Within ML-r2SCAN+U shifted to the HSE06 gap, RbCaFeO4 in P-1 is found to have a predicted offset of the absorption onset above the band gap of 0.058 eV. O6 Ra2 U1 Zr1 in No. 12 was studied in ML-r2SCAN+U shifted to the HSE06 gap, where its predicted offset of the absorption onset above the band gap equals 0.290 eV. Sr2Nd2TaInO9 in P-1 was studied in ML-r2SCAN shifted to the HSE06 gap (remark: 4f levels left out), where its predicted offset of the absorption onset above the band gap equals 0.265 eV. C28H32AgN2O4P2S4 in No. 2 was studied in ML-r2SCAN+rVV10 shifted to the HSE06 gap, where its predicted offset of the absorption onset above the band gap equals 0.133 eV. C6H5AuLa4O2S in No. 14 was studied in ML-r2SCAN+rVV10 shifted to the HSE06 gap, where its predicted offset of the absorption onset above the band gap equals 0.235 eV. Within ML-r2SCAN shifted to the HSE06 gap, Gd1 In3 O8 Pb2 in No. 224 is found to have a predicted offset of the absorption onset above the band gap of 0.480 eV. Cu1 Fe1 Rh4 Se8 in No. 216 was studied in ML-r2SCAN shifted to the HSE06 gap, where its predicted offset of the absorption onset above the band gap equals 0.166 eV. Ag1 F6 Ge1 Rb1 in No. 149 was studied in ML-r2SCAN shifted to the HSE06 gap, where its predicted offset of the absorption onset above the band gap equals 1.558 eV. Fe4 Mn6 Mo1 O12 in No. 12 was studied in ML-r2SCAN+U shifted to the HSE06 gap, where its predicted offset of the absorption onset above the band gap equals 0.478 eV. CsPuO4 in I41/a was studied in ML-r2SCAN shifted to the HSE06 gap, where its predicted offset of the absorption onset above the band gap equals 0.097 eV. Within ML-r2SCAN+rVV10 shifted to the HSE06 gap, Ac2 Lu1 Rb3 Te6 in No. 12 is found to have a predicted offset of the absorption onset above the band gap of 0.570 eV. Ba1 N2 O1 Ta1 in No. 12 was studied in ML-r2SCAN shifted to the HSE06 gap, where its predicted offset of the absorption onset above the band gap equals 0.183 eV.